Read every value below as a machine-learned estimate of what the stated method would give, not as a calculation or measurement. Some random noise has been added.

For reference, the surrogate r2SCAN segregation energy (best interface site versus semiconductor bulk, negative values favour pile-up) for the F interstitial at an interface site in the amorphous CaO/Si(001) stack (remark: an idealized interface; a learned potential made the glass) is -1.5 eV.
If you need the interfacial segregation energy for the N-on-Si substitution located at the Si(111)/YCu2 (relaxed from COD 2310298) boundary (remark: an idealized interface), surrogate r2SCAN gives about -2.3 eV.
Within surrogate r2SCAN, the segregation energy per dopant atom for one Zr atom in an interstitial position at an interface site in the Gd3Si5 (AlB2 type with ordered vacancies)/Si(110) stack (remark: an idealized interface) comes to -2.7 eV.
Based on surrogate r2SCAN, the interface segregation energy (lowest-energy interface site minus semiconductor bulk site) for an interstitial Zr atom at an interface site in the NiSi2 (fluorite type)/SiGe(110) stack (remark: an idealized interface) is estimated at -2.6 eV.
The surrogate r2SCAN value of the dopant segregation energy for a single Sn atom replacing Si where amorphous Zn0.7Zr0.3O1.3 meets Si(001) (remark: an idealized interface; a learned potential made the glass) is 0.2 eV.
If surrogate r2SCAN is used for Be on the Si sublattice at the plane of contact between VN and Si(110) (remark: an idealized interface), the resulting segregation energy (final minus initial energy as the dopant leaves the semiconductor interior for the best interface site) is -2.6 eV.
According to surrogate r2SCAN, the energy of segregation (dopant at the optimal interface site minus dopant in the semiconductor) for amorphous Ho2Si2O7 on Si(001) with Ga occupying one Si site at the interface (remark: an idealized interface; a learned potential made the glass) equals about -0.18 eV.
Next is the Ta_i defect at the boundary between Si(001) and a film of amorphous TiO2 (remark: an idealized interface; a learned potential made the glass), where surrogate r2SCAN puts the segregation energy (minimum dopant energy over interface sites minus its energy within the semiconductor) at -0.5 eV.
The surrogate r2SCAN result for the segregation energy (minimum dopant energy over interface sites minus its energy within the semiconductor) of the Fe interstitial at the W/Si(110) interface (remark: an idealized interface) is -2.0 eV.
For the C_Ge substitutional defect at the boundary between Ge(111) and a film of PtGa2 (fluorite type) (remark: an idealized interface), we find the surrogate r2SCAN segregation energy to be about 0.7 eV.
The dopant segregation energy (positive if the dopant prefers the semiconductor interior to every interface site) that surrogate r2SCAN assigns to As substituting for Si at the plane of contact between Ni3Ge and SiGe(001) (remark: an idealized interface) is -0.80 eV.
The bulk-to-interface transfer energy (dopant energy at the best interface site minus that in the semiconductor) that surrogate r2SCAN assigns to an interface between HfAl3 (D023) and Ge(110) containing the As_Ge substitutional defect (remark: an idealized interface) is -1.23 eV.
As for the B_Si substitutional defect placed at the NbB2-on-Si(110) interface (remark: an idealized interface), the segregation energy (best interface site versus semiconductor bulk, negative values favour pile-up) with surrogate r2SCAN comes out at -1.3 eV.
